Machine-learned estimates follow: all values approximate what the named method would give, and none is a calculation or measurement. Some random noise has been added.

Modelling Ni(001)/rutile-type RuO2(110) with Si at 0.23 monolayer coverage between film and substrate (remark: not checked against measurements) with ML-predicted r2SCAN, one finds that the relaxed work of separation (cost per unit area of detaching the film, with the impurity on the more favourable face) is 2.15 J/m².
The value we adopt for the ML-predicted HSE06 neutral binding energy (referenced to the two isolated neutral defects, positive if pairing is favoured) of substitutional La on the Al site adjacent to an extra Zn atom between lattice sites in θ-Al2O3 is 0.27 eV.
For the incremental interstitial binding energy for the defect in Si made by adding Ag at an interstitial site to the vacancy-centred SV cluster (remark: all defects neutral), the ML-predicted HSE06 value is 4.17 eV.
Method: ML-predicted HSE06; property: binding energy; structure: one Co atom adsorbed on the sheet and an adsorbed Hf atom in adjacent positions in the monolayer MoSe2 lattice (remark: all defects neutral); value: 2.1 eV.
